# Values estimated by a neural network for possibly hypothetical materials (not simulated directly)

Cu2MnO2(SiO3) (Pbam) by ML-r²SCAN+U => c-axis electron effective mass 5.3 m_0